Estimated by a model fitted to DFT

Calculations on a single Cr interstitial next to I occupying one C site in 4H-SiC (space group P63mc) with ML-HSE06 (remark: shallow levels aren't counted) yield a ε(+2/+1) referenced to the valence band edge of 2.15 eV.

Calculations on the In_Hf-Fe_i complex in monoclinic HfO2 (space group P21/c) with ML-predicted HSE06 (remark: shallow levels aren't counted) yield a ε(+1/0) measured down from the conduction band edge of 3.06 eV.